Crystal; Symmetry; System; Theory; Remark; Result
monoclinic As₆ScSr₃Zr₂; C2/m, #12; -; ML-r2SCAN+rVV10; -; plasma frequency 2.58 eV
orthorhombic H₂Te₂Zn(001) surface; P2₁2₁2₁, #19; -; ML-r2SCAN+rVV10; -; surface energy 0.25 J/m2
trigonal Nb₆Ni₇; P-3m1, #164; -; ML-r²SCAN; -; formation energy -0.20 eV/atom
monoclinic BiF₆Sr; C2/m, #12; -; ML-r²SCAN; -; hole mass 4.2 m_e
cubic PoSeTe; P2₁3, #198; -; ML-r²SCAN; -; shear modulus 11.4 GPa
Ti2Mn4ZnIn; P4/mmm; -; ML-r²SCAN; -; formation energy -0.13 eV/atom
monoclinic O₄ScTa; P2/c, #13; silver at an interstitial site (Agᵢ); an ML model of the study of a defect (r2SCAN, against HSE06's band edges); further charges may be stable; defect's formation energy in mid-gap, under the growth that favours it 4.21 eV
monoclinic AgCu₄O₈Zn; Cm, #8; -; ML-r²SCAN; -; bulk modulus 149 GPa